| Formula | Symmetry | Method | Hole polaron binding energy [meV] |
|---|---|---|---|
| Al2SiO5 | Cmcm | ML-DFT-r2SCAN | 420 |